Calculated results with some random noise added

Crystal	Symmetry	System	Method	Remark	Association energy (energy released on pairing) for Mg_Hf[-2] + Ti_Hf[-2] → (Mg_Hf–Ti_Hf)[-4] [eV]
HfO2	Pca21	Mg on Hf's site next to Ti on Hf's site	approximate HSE06	Mg_Hf–Ti_Hf(-4) may not be converged	-0.82